ML-r2SCAN+rVV10 with HSE06 band edges predicts that TiSi₂(001) (Fddd) deposited on cubic C(100), fit 4 (remark: this method failed a lab check) has an n-type SBH of 4.27 eV.

ML-r2SCAN+rVV10 with HSE06 band edges gives tetragonal TaO₂(110) deposited on orthorhombic BaBr₂(001) (remark: this method failed a lab check) an n-type SBH of 1.57 eV.

ML-r2SCAN+rVV10 with HSE06 band edges predicts that cubic TaN(100) deposited on hexagonal MnTe(112̄0) (remark: this method failed a lab check) has an n-type SBH of 0.49 eV.

ML-r2SCAN+rVV10 with HSE06 band edges predicts that P4/mmm TiAl(101) on P63mc ZnS(10-10) [4H polytype] (remark: this method failed a lab check) has an n-type SBH of 1.18 eV.

ML-r2SCAN+rVV10 with HSE06 band edges predicts that cubic ScSb(100) deposited on cubic MgAl₂O₄(100) (remark: this method failed a lab check) has an n-type SBH of 2.64 eV.

ML-r2SCAN+rVV10 with HSE06 band edges predicts that P4/nmm TaMoN(001) on C2/c Nb2O5(100) (remark: this method failed a lab check) has an n-type SBH of 0.34 eV.

ML-r2SCAN+rVV10 with HSE06 band edges gives monoclinic Pt₆Si₅(001) deposited on orthorhombic LaAsTe(101) (remark: this method failed a lab check) an n-type SBH of 0.18 eV.

ML-r2SCAN+rVV10 with HSE06 band edges predicts that tetragonal TiAl₃(112) deposited on HfO₂(011) (Pbca) (remark: this method failed a lab check) has an n-type SBH of 1.71 eV.

ML-r2SCAN+rVV10 with HSE06 band edges predicts that trigonal Co₂AlSi₂(011̄1) deposited on monoclinic BiSe₂(100) (remark: this method failed a lab check) has an n-type SBH of 0.47 eV.

ML-r2SCAN+rVV10 with HSE06 band edges gives β-W(110) deposited on tetragonal CuGaSe₂(110) (remark: this method failed a lab check) an n-type SBH of 0.42 eV.

ML-r2SCAN+rVV10 with HSE06 band edges predicts that η′-Cu₆Sn₅(110) deposited on monoclinic Al₂O₃(100) (remark: this method failed a lab check) has an n-type SBH of 2.44 eV.

ML-r2SCAN+rVV10 with HSE06 band edges predicts that orthorhombic CaTi₂O₄(001) deposited on tetragonal PbClF(001) (remark: this method failed a lab check) has an n-type SBH of 0.08 eV.

ML-r2SCAN+rVV10 with HSE06 band edges predicts that rock-salt NdTe(100) deposited on rhombohedral Ga₇Te₁₀(011̄2) (remark: this method failed a lab check; 4f levels left out) has an n-type SBH of 0.68 eV.

ML-r2SCAN+rVV10 with HSE06 band edges predicts that hexagonal Ti₅Si₃(101̄0) deposited on hexagonal GaS(0001) (remark: this method failed a lab check) has an n-type SBH of 1.16 eV.

ML-r2SCAN+rVV10 with HSE06 band edges gives hexagonal MoC(101̄0) deposited on orthorhombic Pb₃O₄(100) (remark: this method failed a lab check) an n-type SBH of 0.17 eV.

ML-r2SCAN+rVV10 with HSE06 band edges predicts that δ-NbN(100) deposited on rhombohedral CuAlO₂(011̄2) (remark: this method failed a lab check) has an n-type SBH of 1.17 eV.

ML-r2SCAN+rVV10 with HSE06 band edges gives hexagonal V₂AlC(0001) deposited on rock-salt PbPo(111) (remark: this method failed a lab check) an n-type SBH of -0.53 eV.

ML-r2SCAN+rVV10 with HSE06 band edges predicts that cubic BaNbO₃(111) deposited on rhombohedral RbHoS₂(0001), fit 2 (remark: this method failed a lab check; 4f levels left out) has an n-type SBH of 2.97 eV.

ML-r2SCAN+rVV10 with HSE06 band edges predicts that CsCl-type ThTe(111) deposited on zircon-type CaCrO₄(110) (remark: this method failed a lab check) has an n-type SBH of 0.18 eV.

ML-r2SCAN+rVV10 with HSE06 band edges gives bcc Nb(110) deposited on orthorhombic AlInN₂(110) [wurtzite (10-10)] (remark: this method failed a lab check) an n-type SBH of 0.17 eV.

ML-r2SCAN+rVV10 with HSE06 band edges gives β-Ta₂N(101̄0) deposited on orthorhombic PbZrO₃(001) (remark: this method failed a lab check) an n-type SBH of 0.40 eV.

ML-r2SCAN+rVV10 with HSE06 band edges gives Fd-3m NdPt2(100) on Cmc21 K2Se3(010) (remark: this method failed a lab check; 4f levels left out) an n-type SBH of 0.20 eV.

ML-r2SCAN+rVV10 with HSE06 band edges predicts that cubic TiN(100) deposited on cubic CsPbF₃(100) (remark: this method failed a lab check) has an n-type SBH of -0.02 eV.

ML-r2SCAN+rVV10 with HSE06 band edges gives C15 NdPt₂(110) deposited on orthorhombic YAlO₃(100), fit 2 (remark: this method failed a lab check; 4f levels left out) an n-type SBH of 3.23 eV.